# Estimates from a network trained on simulations for known or invented materials (not simulated directly)

Compound, Space group, Theory, Remark, Estimated least direct gap [eV]
Li2HfMoO6, "R3, No. 146", ML-HSE06, -, 4.07
Ga3BiSb12Se24, Pma2, ML-r2SCAN+rVV10, -, 1.10
Na3Hf3In4Cu7Se2S15, "Cmcm, No. 63", ML-HSE06+D3, -, 1.94
Y2AgNiO5, Pna21, ML-r2SCAN+U+rVV10, -, 0.64
Rb2AgNbTe4, "Fddd, No. 70", ML-r2SCAN+rVV10, -, 1.40
Al2Co2SiGeO10, "P2_1/c, No. 14", ML-r²SCAN, -, 1.17
TlInO2(OH)2, "Pc, No. 7", ML-HSE06, -, 2.06
Ra3UP4, P2/c, ML-HSE06, -, 1.31
LaNdCo6O12, "C2/m, No. 12", ML-r2SCAN+U+rVV10, 4f levels left out, 1.72
Nb2GeO7, P2/c, ML-r2SCAN+rVV10, -, 3.22
C8H15N3O2S, "P-1, No. 2", ML-r2SCAN+rVV10, -, 3.52
Zn4Ga2Co3S10, "P-3c1, No. 165", ML-r²SCAN, -, 0.71
BaRaHf2As4O16, "C2/m, No. 12", ML-HSE06, -, 6.11
C12H15Cl3PbO5P, "P2_1, No. 4", ML-HSE06, -, 4.18
CsCaSb, P4/nmm, ML-r2SCAN+rVV10, -, 2.05
Na2PbS3, "C2/c, No. 15", ML-HSE06, -, 1.66
AgInSn2SiN4, "P2_1/c, No. 14", ML-HSE06, -, 1.73
Zn4Se3S, Pmm2, ML-HSE06, -, 2.53
Ho4RuSi5O18, "P1, No. 1", ML-PBE0, 4f levels left out, 3.57
Zn3Y4O9, "R3, No. 146", ML-GGA-PBEsol, -, 2.63
KGaV2O7, "P-1, No. 2", ML-r²SCAN, -, 3.28
LaBaIrH6, "F-43m, No. 216", ML-r²SCAN, -, 1.72
CaNi2(VO4)2, "R-3, No. 148", ML-r2SCAN+U, -, 3.22
Be2TiO4, R-3, ML-r2SCAN+U, -, 4.58
cobalt metaborate (CoB2O4), "Cc, No. 9", ML-r2SCAN+U, -, 3.45
Au2InBS4, "P1, No. 1", ML-HSE06, -, 2.20
platinum diarsenide (PtAs2), "Pbcn, No. 60", ML-r²SCAN, -, 0.70
Cs3CoF6, P-1, ML-r2SCAN+U, -, 2.47
NaLiCr6Se10, "Imm2, No. 44", ML-HSE06, -, 1.34
Bi10H10N4O2S2, "P-1, No. 2", ML-r2SCAN+rVV10, -, 1.65
Zn2ScO2(PO4), "C2/c, No. 15", ML-r²SCAN, -, 3.96
PbZrO4, "I4_1/a, No. 88", ML-r2SCANh, -, 2.88